Estimates for ideal, clean interfaces

ML-r2SCAN+rVV10 predicts that P63/mmc Ho(10-10) on P63/mcm Ti5Si3(10-11) has an interface separation energy of 3 J m-2.
ML-r2SCAN+rVV10 predicts that Cmcm YGe₃(010)/I4/m Zr₅Te₄(100) has an interface separation energy of 0.94 J m-2.
ML-r2SCAN+rVV10 predicts that P6₃/mmc Ti₂GaN(101̄0)/Cmcm BaZnOS(110) (remark: this method failed a lab check: work of separation) has an interface separation energy of 1.9 J m-2.
ML-r2SCAN+rVV10 predicts that I4/mmm TiAl3(112) on Pm-3m ScRh3(110) has an interface separation energy of 4.62 J m-2.
ML-r2SCAN+rVV10 predicts that P6/mmm LaCu₂(101̄1)/P6̄m2 MoP(0001) has an interface separation energy of 3.32 J m-2.
ML-r2SCAN+rVV10 predicts that Cmcm ScSi(010)/Fm3̄m Pd(100) has an interface separation energy of 4 J m-2.
ML-r2SCAN+rVV10 predicts that R-3 CaSnO3(10-14) on P213 ZrOS(110) has an interface separation energy of 1.97 J m-2.
ML-r2SCAN+rVV10 predicts that P6₃/mmc PtSn(101̄0)/Pmmn Cu₃Sn(001) has an interface separation energy of 2.25 J m-2.
ML-r2SCAN+rVV10 gives C2/m MgV₂O₆(101̄)/R3̄ MgTiO₃(0001) an interface separation energy of 0.71 J m-2.
ML-r2SCAN+rVV10 predicts that CoAl(110) on HfO2(101) (tetragonal zirconia structure) (remark: this method failed a lab check: a work of adhesion's change between two substrates) has a work of interfacial separation per unit area of 1.28 J m-2.
ML-r2SCAN+rVV10 predicts that C2/c Ta₆S(001)/P6₃/mmc InSe(0001) (remark: this method failed a lab check: work of separation) has an interface separation energy of 2.36 J m-2.
ML-r2SCAN+rVV10 gives Fm-3m Cs2SnCl6(111) on P21/m V2O5(001) an interface separation energy of 0.22 J m-2.
ML-r2SCAN+rVV10 predicts that Pm-3m ScPt(110) on Pm-3n V3Si(110) has an interface separation energy of 3.75 J m-2.
ML-r2SCAN+rVV10 gives P3̄1c Ti₆O(0001)/P6₃/mmc NbSe₂(0001) an interface separation energy of 3.04 J m-2.
ML-r2SCAN+rVV10 gives RuAl(110) on Nb2C(01−11) (anti-CdI2 structure) (remark: this method has passed no lab check, and failed one on pairs that react) a work of interfacial separation per unit area of 4.18 J m-2.
ML-r2SCAN+rVV10 gives Ca(111) on BaO(110) (rock salt structure) (remark: this method failed a lab check: a work of adhesion's change between two substrates) a work of interfacial separation per unit area of 1.06 J m-2.
ML-r2SCAN+rVV10 predicts that P4₂/mnm Ti₂N(110)/Pm3̄m CsHgF₃(100) (remark: this method failed a lab check: work of separation) has an interface separation energy of 4.83 J m-2.
ML-r2SCAN+rVV10 gives Cmc2₁ Al₄CO₄(010)/P3₁21 Te(101̄0) an interface separation energy of 0.36 J m-2.
ML-r2SCAN+rVV10 gives P4/mmm TiAlN₂(001) [rock salt (100)]/Pnnm Ti₂Se(100) an interface separation energy of 2.21 J m-2.
ML-r2SCAN+rVV10 predicts that P4̄m2 Si₃Ge(210) [diamond structure (310)]/I4̄2m Cu₂CdGeSe₄(001) has an interface separation energy of 0.9 J m-2.
ML-r2SCAN+rVV10 predicts that Mg(0001) on CoSi2(110) (fluorite structure) (remark: this method has passed no lab check, and failed one on pairs that react) has a work of interfacial separation per unit area of 2.19 J m-2.
ML-r2SCAN+rVV10 gives Fm3̄m Pd(111)/Pca2₁ HfO₂(100) (remark: this method failed a lab check: work of separation) an interface separation energy of 1.41 J m-2.
ML-r2SCAN+rVV10 predicts that P6₃/mmc Os(101̄0)/Pm3̄m Ti₃AlC(100) has an interface separation energy of 5.23 J m-2.
ML-r2SCAN+rVV10 gives Fm3̄m Al(100)/Pbam Ru₅Si₃(010) an interface separation energy of 3.71 J m-2.